AlO$_3$V (space group P$\bar{1}$, No. 2)
functional: ML-r²SCAN+U
formation energy: -2.93 eV/atom

ω-hafnium, dilute Ag impurity
functional: ML-r2SCAN
heat of solution from its element: 0.46 eV

amorphous W31Nb51B18
functional: ML-r2SCAN
remark: a learned potential made the glass
formation energy: 0.06 eV/atom

Ga$_2$InLi$_5$O$_9$Zr (space group P3, No. 143)
functional: ML-r2SCAN
hole mass: 4.8 m_e